Output of a DFT surrogate (not first-principles results).

CsK3Mo3O24Ta4W (P1) / ML-HSE06 / predicted lowest direct bandgap including spin-orbit interaction: 4.0 eV
K2O7Si2Sn (P-1) / ML-r2SCAN / predicted lowest direct bandgap including spin-orbit interaction: 4.5 eV
KO4Re (P21/c) / ML-r2SCAN / predicted lowest direct bandgap including spin-orbit interaction: 4.6 eV
Ag2CdI4 (P-6m2) / ML-HSE06 / predicted lowest direct bandgap including spin-orbit interaction: 2.4 eV
Cl6K3Tl (P21/c) / ML-HSE06 / predicted lowest direct bandgap including spin-orbit interaction: 4.0 eV
AcFeH6Tl (P3m1) / ML-r2SCAN / predicted lowest direct bandgap including spin-orbit interaction: 1.1 eV
C11H20AuClO2 (C2/c) / ML-r2SCAN+rVV10 / predicted lowest direct bandgap including spin-orbit interaction: 3.9 eV
Rb2NaLiTl4Br16 (I-4) / ML-r2SCAN+rVV10 / predicted lowest direct bandgap including spin-orbit interaction: 1.8 eV
Cl4I2K2Zr (C2/m) / ML-HSE06 / predicted lowest direct bandgap including spin-orbit interaction: 3.4 eV
BiErI6 (C2) / ML-r2SCAN+rVV10 (remark: 4f levels left out) / predicted lowest direct bandgap including spin-orbit interaction: 2.1 eV
BiKO8W2 (P21/c) / ML-HSE06 / predicted lowest direct bandgap including spin-orbit interaction: 3.8 eV
KLaLi2Sb2 (P-3m1) / ML-r2SCAN / predicted lowest direct bandgap including spin-orbit interaction: 1.2 eV
CsK3Mg2Sn2 (Pm) / ML-r2SCAN / predicted lowest direct bandgap including spin-orbit interaction: 0.5 eV
CrCu5FeO13Sc5 (P3m1) / ML-HSE06 / predicted lowest direct bandgap including spin-orbit interaction: 2.5 eV
Mg8B5Sb10I (Imma) / ML-r2SCAN / predicted lowest direct bandgap including spin-orbit interaction: 0.8 eV
C18H15Cl3PoSb (P-1) / ML-HSE06 / predicted lowest direct bandgap including spin-orbit interaction: 2.0 eV
CdMg3S4 (Cmme) / ML-r2SCAN+rVV10 / predicted lowest direct bandgap including spin-orbit interaction: 2.9 eV
BaGeO9Si3 (P-6c2) / ML-GW (G0W0 from r2SCAN) / predicted lowest direct bandgap including spin-orbit interaction: 7.7 eV
Br2CsISn (Cmcm) / ML-r2SCAN+rVV10 / predicted lowest direct bandgap including spin-orbit interaction: 2.3 eV
BiMgSnO6 (P-1) / ML-r2SCAN / predicted lowest direct bandgap including spin-orbit interaction: 0.9 eV
SrW2F10 (Cc) / ML-r2SCAN+rVV10 / predicted lowest direct bandgap including spin-orbit interaction: 1.5 eV
CuNbPS5 (P-1) / ML-HSE06 / predicted lowest direct bandgap including spin-orbit interaction: 1.5 eV
AgGe4O4Rb2S6Ta (P21/c) / ML-HSE06 / predicted lowest direct bandgap including spin-orbit interaction: 2.9 eV
La2ThIn2Se8 (Imma) / ML-HSE06 / predicted lowest direct bandgap including spin-orbit interaction: 1.3 eV
Br2HfSe2 (C2/m) / ML-HSE06 / predicted lowest direct bandgap including spin-orbit interaction: 1.9 eV
Al2GeSb2 (Imm2) / ML-HSE06 / predicted lowest direct bandgap including spin-orbit interaction: 1.1 eV
AuClCs4I2 (P2/m) / ML-HSE06 / predicted lowest direct bandgap including spin-orbit interaction: 4.0 eV
As2GeSr2 (P21/c) / ML-HSE06 / predicted lowest direct bandgap including spin-orbit interaction: 1.2 eV
I4NaTi2Tl (Pbcm) / ML-r2SCAN+rVV10 / predicted lowest direct bandgap including spin-orbit interaction: 1.1 eV
Cs2LiTaTe4 (I-42m) / ML-r2SCAN+rVV10 / predicted lowest direct bandgap including spin-orbit interaction: 1.4 eV
Br3KNaRb (P21/m) / ML-HSE06 / predicted lowest direct bandgap including spin-orbit interaction: 5.0 eV
Li3S4Ta (Pnma) / ML-r2SCAN+rVV10 / predicted lowest direct bandgap including spin-orbit interaction: 3.3 eV